Learned estimates of DFT results (not calculations):

ML-r2SCAN meta-GGA run on Ni0.44Si0.29Co0.27 metallic glass (remark: a learned potential made the glass) finished: E_form = -0.27 eV per atom
ML-r2SCAN and HSE06 run on Sr2GaRuO6 (C2/m) finished: εs = 23.9
an ML model of a learned potential run on amorphous scandium silicon oxynitride (Sc0.54Si0.46O1.014N0.477) finished: density ρ = 3.33 g/cm3
ML-r2SCAN+rVV10 run on Cl6 Ge1 Na2 Pt1 (R3) finished: predicted band gap Eg = 1.93 eV
ML-r2SCAN meta-GGA run on CsCl-type potassium bromide(110) surface finished: valence band maximum below the vacuum level = 5.78 eV
ML-HSE06 with spin–orbit coupling run on In0.75Al0.25As/InP interface, pseudomorphic on GaSb(001) (remark: this method failed a lab check) finished: CBO (InP − In0.75Al0.25As) = 0.15 eV
ML-HSE06 with spin–orbit coupling run on GaAs/In0.25Al0.375Ga0.375As0.25Sb0.75 on Al0.5Ga0.5As0.25Sb0.75(001) (remark: this method failed a lab check) finished: VBO (GaAs − In0.25Al0.375Ga0.375As0.25Sb0.75) = -0.15 eV
ML-HSE06 hybrid DFT run on BaSe2 (C2/c), N on Se's site (remark: further charges may be stable) finished: (0/−1) defect level above the top of the valence band = 1.24 eV
ML-r2SCAN on a learned potential's paths run on Co2 Ti3 Zr4 (C2/m), Ti diffusion via vacancies, path: the easiest finished: barrier height for migration = 0.81 eV
ML-r2SCAN meta-GGA run on a-Al0.56La0.44Ox (remark: a learned potential made the glass) finished: dielectric constant κ (static) = 16.0
ML-r2SCAN+rVV10 run on N4 Si2 W1(0001) surface (P63/mmc) finished: valence band maximum below the vacuum level = 5.31 eV
ML-r2SCAN+U run on F5 Mn1 Sb1(010) surface (C2/c) finished: surface energy σ = 0.24 J/m2
ML-r2SCAN+rVV10 run on Ba2HoInTe5 (Cmc21) finished: mh = 0.70 mₑ
ML-r2SCAN meta-GGA run on a-Te0.46Se0.36Ge0.18 (remark: a learned potential made the glass) finished: dielectric constant κ (static) = 17.0
an ML model of the study of adsorption in HSE06+D4 (starting from r2SCAN's structures) run on chromium(III) molybdate (Cr2Mo3O12) (Ia-3d), (100) surface plane finished: E_ads of OH (HSE06+D4) = 1.03 eV
ML-r2SCAN meta-GGA run on Y2W3O10(TeO3)2 (Pmc21) finished: εs = 16.9
ML-r2SCAN+rVV10 run on amorphous Ti48Al40La12 oxide (remark: a learned potential made the glass) finished: elastic modulus (E) = 126 GPa
ML-r2SCAN meta-GGA run on As1 Hg6 I3 N2 (C2/m) finished: directionally averaged lattice thermal conductivity κl at 300 K for a monoisotopic composition (Peierls–Boltzmann equation, r2SCAN) = 0.47 W m⁻¹ K⁻¹
ML-r2SCAN meta-GGA run on amorphous SiO2/HfO2 with an oxide layer of Cs, at 3.6×10¹⁴ cations/cm² (remark: a learned potential made the glass; this method failed a lab check; the HfO2 is largely crystalline) finished: Vth shift = -2.185 V
an ML model of the study of adsorption in HSE06 (starting from r2SCAN's structures) run on Ba2 Ge1 Ir1(10-1) surface (P21/m) finished: H2O adsorption energy (HSE06) = -0.66 eV
ML-r2SCAN meta-GGA run on magnesium silicofluoride (MgSiF6) (Fm-3m) finished: mh = 4.5 mₑ
ML-r2SCAN meta-GGA run on Pd (Fm-3m), dilute Ge solute finished: solution energy referenced to the solute's elemental chemical potential = -1.45 eV
ML-r2SCAN meta-GGA run on Sr6Al10Si2Ru3Au (Imm2) finished: plasma energy = 2.73 eV
an ML model of a dielectric-dependent hybrid with spin–orbit coupling run on KNb0.25Sb0.75O3/LaAl0.25Ga0.75O3 interface, pseudomorphic on GdScO3(001) (remark: this method failed a lab check) finished: VBO (KNb0.25Sb0.75O3 − LaAl0.25Ga0.75O3) = -0.56 eV